Eu(OF)I (No. 5) was studied in ML-r2SCAN, where its formation energy per atom equals -2.63 eV atom⁻¹.
Within an ML model of a dielectric-dependent hybrid with spin–orbit coupling, the interface of LaAl0.25Sc0.75O3 with SrZrO3, strained to KNbO3 (001) (remark: this method failed a lab check) is found to have a conduction band offset ΔEc (positive if lower in the first layer) of -0.94 eV.
B2S3 (I41md) was studied in ML-r²SCAN+rVV10, where its hole effective mass mh* equals 0.90 mₑ.
Within ML-r²SCAN with HSE06 band edges, SrSi on GaN(10-10) (remark: this method failed a lab check) is found to have an n-type barrier height of 0.81 eV.
YAgSnS4 (No. 74) was studied in ML-HSE06, where its high-frequency dielectric constant ε∞ equals 6.54.
Within ML-r²SCAN with HSE06 band edges, C on N's site in Mg2PN3 (Cmc21) (remark: further charges may be stable) is found to have a (+1/0) thermodynamic transition level above the valence band edge of 0.22 eV.
Ba2Ag2NiO2Se2(103) (No. 139) (from the bulk band edges) was studied in ML-HSE06, where its valence band maximum below the vacuum level equals 4.82 eV.
amorphous S81Nb19 oxide was studied in ML-r2SCAN (remark: a learned potential made the glass), where its static relative permittivity εr equals 9.0.
P21/c GeS2(001) on P42/mnm MgF2(100) was studied in ML-r²SCAN+rVV10 with HSE06 band edges, where its valence band offset ΔEv (positive if lower in the substrate) equals 4.26 eV.
NbSrF6(011) (No. 2) (from the bulk band edges) was studied in ML-r²SCAN+U, where its valence band maximum below the vacuum level equals 4.90 eV.
two-layer KC3As3O3 was studied in ML-r²SCAN+rVV10 (remark: this method failed a lab check), where its interfacial work of separation equals 0.254 J/m².
Pd6Mg2Au (P-62m) was studied in ML-r2SCAN, where its bulk modulus K equals 141 GPa.
Within ML-r2SCAN, La8Mn7C8Bi (No. 115) is found to have a bulk modulus K of 78 GPa.
Within ML-r²SCAN+rVV10 with HSE06 band edges, a Cr-for-Zn substitution (CrZn) in SrHg2ZnTe4 (No. 6) (in the growth that favours it most) (remark: further charges may be stable) is found to have a midgap formation energy of 0.86 eV.
Tl3La2CeS6 (C2/m) was studied in ML-r²SCAN+rVV10, where its hole effective mass mh* equals 34 mₑ.
Within ML-r²SCAN with HSE06 band edges, a F-for-O substitution (F_O) in Sn2VO3(BO3) (No. 1) (in the growth that favours it most) (remark: further charges may be stable) is found to have a midgap formation energy of 0.27 eV.